Formula & Symmetry & System & Theory & Remark & Result \\
\hline
crystalline TaC/HfO$_2$ & - & - & ML-r2SCAN & a learned potential made the glass & ideal work of separation with unrelaxed surfaces 2.0 J/m2 \\
F-terminated diamond(111) covered by LuSi & - & - & ML-r2SCAN & - & interfacial energy -5.1 J/m2 \\
Mg15 Sn1 Te16 & I$\bar{4}$3m & H interstitial & an ML model of the study of a defect (r2SCAN, against HSE06's band edges, with one trapped carrier's self-interaction removed) & further charges may be stable & defect formation energy at mid-gap under the most favorable growth conditions 1.1 eV \\
amorphous Ti37Si30La21Ba12 oxide & - & - & ML-r2SCAN with HSE06's shift & a learned potential made the glass; this method failed a lab check & predicted Tauc bandgap E$_g$ 4.5 eV \\
Ir2 Mn2 Pr1 & P$\bar{1}$ & - & ML-r2SCAN & 4f levels left out & predicted E$_g$ 0.0 eV \\
NiP3 on c-BN(001) & - & - & ML-r2SCAN with HSE06 band edges & this method failed a lab check & n-SBH 3.1 eV \\
Mn1 Sc1 Si1(001) surface & P4/nmm & - & ML-RPBE & - & RPBE E$_{ad}$(CH$_3$) 0.7 eV \\
S7 Se4 Tl3 V4 & Cmce & - & ML-r2SCAN+rVV10 & - & heat of formation -0.8 eV atom⁻¹ \\
amorphous Sb31Si11S58 & - & - & ML-r2SCAN+D3 & a learned potential made the glass & predicted electronic gap not counting tail states 2.0 eV \\
MoRu/Al$_2$O$_3$ & - & - & ML-r2SCAN & a learned potential made the glass; this method failed a lab check & effective work function (EWF) 4.2 eV \\
β-Al1.25In0.5Ga0.25O3/β-Al0.25In0.25Ga1.5O3 on β-Ga2O3(001) & - & - & an ML model of a dielectric-dependent hybrid+SOC & this method failed a lab check & E$_c$(second layer) - E$_c$(first layer) -0.4 eV \\
In12 La3 Y1 & P4/mmm & - & ML-r2SCAN & - & ω$_p$ 5.3 eV \\